According to ML-r²SCAN, C₂O₄₈Sr₁₃Ti₁₆ in R3m has an electronic contribution to the dielectric constant of 4.95. According to ML-r2SCAN and HSE06, CaIrMoO₉Rh in P1 has an electronic contribution to the dielectric constant of 9.2. At the ML-r²SCAN level, cubic double perovskite MgMoO₆Sr₂ shows a high-frequency dielectric constant ε∞ (r2SCAN) of 4.38. According to ML-r²SCAN, SnLiS2 in Pnma has an electronic contribution to the dielectric constant of 6.02.